Q: What does ML-r2SCAN meta-GGA give for Mg3Ni3Al2 in P4/mmm, tetragonal?
A: The enthalpy of formation is -0.29 eV/atom.

Q: What does ML-r2SCAN meta-GGA give for Sr4PbTaN3 in P2_1, monoclinic?
A: The enthalpy of formation is -1.02 eV/atom.